Estimates, from a fitted model

# ML-estimated band gap [eV]; ML-estimated thermal conductivity [W m⁻¹ K⁻¹]; ML-estimated static dielectric constant; ML-estimated formation enthalpy [eV/at.]; ML-estimated bulk modulus K [GPa]
AsP<sub>3</sub>H<sub>18</sub>C<sub>6</sub>Se<sub>6</sub>O<sub>6</sub>: 2.86, 1.4, 5.2, -0.44, 10.7
Cd1 O3 Pb1: 1.95, 4.5, 14.8, -1.1, 136
Zn<sub>2</sub>NBr<sub>0.08</sub>I<sub>0.92</sub>: 2.94, 2.9, 9.7, -0.47, 68
CuCSNBr<sub>0.008</sub>I<sub>0.032</sub>: 3.84, 2.4, 5.1, 0.16, 38.0
Ba1 Ga1 O1 Sb1: 0.91, 2.6, 17.2, -1.6, 53
B12 Ca8 Fe10 Se41: 1.45, 1.8, 11.7, -0.73, 41.1
Lu<sub>0.99</sub>Er<sub>0.01</sub>ScFe<sub>2</sub>O<sub>6</sub>: 1.80, 4.9, 24.1, -2.8, 180
Ca2 Hg1 O5: 2.91, 2.2, 10.3, -1.8, 87